amorphous Ge6S37Te57 by ML-r²SCAN+rVV10 (remark: a learned potential made the glass) => mass density 4.61 g cm⁻³
amorphous ZrO2-TiO2-HfO2-Ga2O3 (21.1 mol% TiO2, 14.7 mol% HfO2 and 5.3 mol% Ga2O3, balance ZrO2) by ML-r²SCAN+rVV10 (remark: a learned potential made the glass) => mass density 5.80 g cm⁻³
amorphous S16Sb46Se38 by ML-r²SCAN+rVV10 (remark: a learned potential made the glass) => mass density 5.04 g cm⁻³
amorphous Si95Zr5 oxynitride with 83% N by ML-r²SCAN+rVV10 (remark: a learned potential made the glass) => mass density 3.13 g cm⁻³
amorphous Ta2O5-SiO2-HfO2 (33.3 mol% Ta2O5 and 14.7 mol% HfO2, balance SiO2) by ML-r²SCAN+rVV10 (remark: a learned potential made the glass) => mass density 5.60 g cm⁻³
amorphous Ga8In19S65Se8 by ML-r²SCAN+rVV10 (remark: a learned potential made the glass) => mass density 3.58 g cm⁻³
amorphous Ge13Sb6Se62Te19 by ML-r²SCAN+rVV10 (remark: a learned potential made the glass) => mass density 4.70 g cm⁻³
amorphous Ge35S43Se22 by ML-r²SCAN+rVV10 (remark: a learned potential made the glass) => mass density 3.28 g cm⁻³
amorphous BaO-P2O5-Y2O3 (13.2 mol% P2O5 and 12.6 mol% Y2O3, balance BaO) by ML-r²SCAN+rVV10 (remark: a learned potential made the glass) => mass density 5.03 g cm⁻³
amorphous Al15Fe66Zr19 by ML-r2SCAN (remark: a learned potential made the glass) => mass density 6.73 g cm⁻³
amorphous W79Zr21 by ML-r2SCAN (remark: a learned potential made the glass) => mass density 15.28 g cm⁻³
amorphous TeO2-ZnO-Ga2O3 (35.4 mol% ZnO and 14.3 mol% Ga2O3, balance TeO2) by ML-r²SCAN+rVV10 (remark: a learned potential made the glass) => mass density 5.40 g cm⁻³
amorphous Ni38K32Si16Al14 oxide by ML-r²SCAN+rVV10 (remark: a learned potential made the glass) => mass density 3.19 g cm⁻³
amorphous Si0.86Ba0.14OxNy (N/(N+O) = 0.47) by ML-r²SCAN+rVV10 (remark: a learned potential made the glass) => mass density 3.20 g cm⁻³
amorphous B10Co13Fe77 by ML-r2SCAN (remark: a learned potential made the glass) => mass density 7.64 g cm⁻³
amorphous Ge30As18Te52 by ML-r²SCAN+rVV10 (remark: a learned potential made the glass) => mass density 5.30 g cm⁻³